# Predictions of a model fitted to DFT for possibly hypothetical materials (not calculations)

Q: What does ML-r²SCAN with HSE06 band edges give for the PdPb2/AlGaN2(0001) contact (remark: this method failed a lab check)?
A: The electron barrier is 1.51 eV.

Q: What does ML-r²SCAN with HSE06 band edges give for WIr on O-terminated diamond(111) (remark: this method failed a lab check)?
A: The electron barrier is 3.72 eV.

Q: What does ML-r²SCAN with HSE06 band edges give for the ZrIr3/β-Ga2O3(001) contact (remark: this method failed a lab check)?
A: The electron barrier is 0.26 eV.

Q: What does ML-r²SCAN with HSE06 band edges give for the YZn12/boron phosphide (001) contact (remark: this method failed a lab check)?
A: The electron barrier is 1.01 eV.

Task: estimate the ML-r²SCAN with HSE06 band edges result for YC2 on H-terminated diamond(001) (remark: this method failed a lab check).
Answer: electron barrier 3.96 eV

Q: What does ML-r²SCAN with HSE06 band edges give for VSb2 on GaN(000-1) (remark: this method failed a lab check)?
A: The electron barrier is 0.80 eV.

Task: estimate the ML-r²SCAN with HSE06 band edges result for the palladium diarsenide/AlGaN2(0001) contact (remark: this method failed a lab check).
Answer: electron barrier 1.46 eV

Task: estimate the ML-r²SCAN with HSE06 band edges result for the ScZn/AlGaAs2(001) contact (remark: this method failed a lab check).
Answer: electron barrier 0.60 eV

Task: estimate the ML-r²SCAN with HSE06 band edges result for the HfOs/zinc oxide (10-10) contact (remark: this method failed a lab check).
Answer: electron barrier -0.23 eV

Q: What does ML-r²SCAN with HSE06 band edges give for the Nb3Ir/Ga2AsSb(001) contact (remark: this method failed a lab check)?
A: The electron barrier is 0.12 eV.

Task: estimate the ML-r²SCAN with HSE06 band edges result for the HfRh3/aluminum nitride (10-10) contact (remark: this method failed a lab check).
Answer: electron barrier 2.95 eV

Task: estimate the ML-r²SCAN with HSE06 band edges result for the MoPt2Si3/SiGe(110) contact (remark: this method failed a lab check).
Answer: electron barrier 0.84 eV

Q: What does ML-r²SCAN with HSE06 band edges give for the Sc3RuC4/diamond(110) contact (remark: this method failed a lab check)?
A: The electron barrier is 4.34 eV.

Q: What does ML-r²SCAN with HSE06 band edges give for the AuZn/4H-SiC(000-1) contact (remark: this method failed a lab check)?
A: The electron barrier is 2.59 eV.

Q: What does ML-r²SCAN with HSE06 band edges give for the YIn/diamond(001) contact (remark: this method failed a lab check)?
A: The electron barrier is 4.45 eV.

Q: What does ML-r²SCAN with HSE06 band edges give for the IrGe/diamond(110) contact (remark: this method failed a lab check)?
A: The electron barrier is 4.48 eV.

Task: estimate the ML-r²SCAN with HSE06 band edges result for the AuGa2/zinc oxide (000-1) contact (remark: this method failed a lab check).
Answer: electron barrier 0.01 eV

Q: What does ML-r²SCAN with HSE06 band edges give for the lanthanum monoselenide/4H-SiC(0001) contact (remark: this method failed a lab check)?
A: The electron barrier is 0.93 eV.

Q: What does ML-r²SCAN with HSE06 band edges give for the ScZn12/silicon(001) contact, with N segregated at the interface (remark: this method failed a lab check)?
A: The electron barrier is 0.31 eV.

Task: estimate the ML-r²SCAN with HSE06 band edges result for the BeAu/3C-SiC(001) contact (remark: this method failed a lab check).
Answer: electron barrier 0.46 eV

Q: What does ML-r²SCAN with HSE06 band edges give for the HfNi2Ga/aluminum nitride (10-10) contact (remark: this method failed a lab check)?
A: The electron barrier is 2.64 eV.

Task: estimate the ML-r²SCAN with HSE06 band edges result for the rhenium/O-terminated diamond(001) contact (remark: this method failed a lab check).
Answer: electron barrier 3.41 eV

Task: estimate the ML-r²SCAN with HSE06 band edges result for the titanium diboride/6H-SiC(0001) contact (remark: this method failed a lab check).
Answer: electron barrier 0.59 eV

Q: What does ML-r²SCAN with HSE06 band edges give for the lanthanum hexaboride/β-Ga2O3(001) contact (remark: this method failed a lab check)?
A: The electron barrier is 0.01 eV.

Q: What does ML-r²SCAN with HSE06 band edges give for the Ta2Co/silicon(001) contact (remark: this method failed a lab check)?
A: The electron barrier is 0.50 eV.

Task: estimate the ML-r²SCAN with HSE06 band edges result for the Rh2Sn/AlGaAs2(110) contact (remark: this method failed a lab check).
Answer: electron barrier 0.91 eV

Q: What does ML-r²SCAN with HSE06 band edges give for the erbium monosulfide/H-terminated diamond(001) contact (remark: this method failed a lab check; 4f levels left out)?
A: The electron barrier is 4.38 eV.

Task: estimate the ML-r²SCAN with HSE06 band edges result for the tungsten diphosphide/zinc sulfide (001) contact (remark: this method failed a lab check).
Answer: electron barrier 1.60 eV

Task: estimate the ML-r²SCAN with HSE06 band edges result for the LaRh3/gallium antimonide (001) contact (remark: this method failed a lab check).
Answer: electron barrier 0.24 eV

Q: What does ML-r²SCAN with HSE06 band edges give for HfB2 on ZnO(0001) (remark: this method failed a lab check)?
A: The electron barrier is -0.59 eV.

Task: estimate the ML-r²SCAN with HSE06 band edges result for TiH2 on CdS(0001) (remark: this method failed a lab check).
Answer: electron barrier -0.02 eV

Task: estimate the ML-r²SCAN with HSE06 band edges result for the scandium monogermanide/diamond(111) contact (remark: this method failed a lab check).
Answer: electron barrier 4.04 eV